Surrogate-model predictions

1. sapphire (alumina), titanium–strontium defect pair (Ti_{Al}–Sr_{Al}): surrogate HSE06 (remark: shallow levels aren't counted) (0/+) defect level above the top of the valence band 0.78 eV
2. β-silicon nitride (No. 176), phosphorus–calcium defect pair (P_{N}–Ca_{Si}): estimated HSE06 (remark: shallow levels aren't counted) (-/0) defect level above the top of the valence band 2.61 eV
3. wurtzite zinc oxide (No. 186), potassium–oxygen defect pair (K_{i}–O_{Zn}): ML-HSE06 (remark: shallow levels aren't counted) (+/2+) defect level above the top of the valence band 0.68 eV
4. zinc-blende InP (F-43m), Al on In's site next to Li on In's site: ML-HSE06 (remark: shallow levels aren't counted) (-/0) defect level above the top of the valence band 0.17 eV